Ba$_3$ZnZrO$_6$ (R$\bar{3}$c) | ML-DFT (r2SCAN) | birefringence δ: 0.066